# Predictions of a model fitted to DFT for possibly hypothetical materials

When LiNbO2(0001) covered by PrCd(100) is calculated with ML-r2SCAN+rVV10 with HSE06 band edges (remark: this method failed a lab check; 4f levels left out), the Schottky barrier height for electrons is 0.97 eV.

When ZrBi on top of H-terminated diamond(111) is calculated with ML-r²SCAN, the interfacial energy γ is -0.22 J/m2.

When triclinic ordered AlTe0.5S2.5 (space group P1, triclinic) is calculated with ML-HSE06, the estimated bandgap is 2.51 eV.

When Hf on the Sc site in tetragonal ScVO4 (space group I4_1/a, tetragonal) (at the defect's most favorable μ limit) is calculated with ML-r2SCAN with HSE06 band edges (remark: further charges may be stable), the defect formation energy with E_F halfway between the VBM and CBM is -0.78 eV.

When trigonal Ba3Ge6O12N2 (space group P-3, trigonal) is calculated with ML-HSE06, the estimated bandgap is 4.91 eV.

When monoclinic PdSiO4 (space group P2/m, monoclinic) is calculated with ML-r2SCAN, quasi-harmonic to first order, the direction-averaged linear expansion coefficient α_L(300 K) computed with the r2SCAN functional is 5.6 ×10⁻⁶ K⁻¹.

We ran ML-r2SCAN with HSE06 band edges on a W antisite on the Zn site in cubic Zn2W3O8 (space group P2_13, cubic) (at the defect's most favorable μ limit) (remark: further charges may be stable) and found that its defect formation energy with E_F halfway between the VBM and CBM is 1.79 eV.

We ran ML-r²SCAN on crystalline ZrTi in contact with a-SiO2 (remark: a learned potential made the glass) and found that its unrelaxed W_ad is 3.52 J/m2.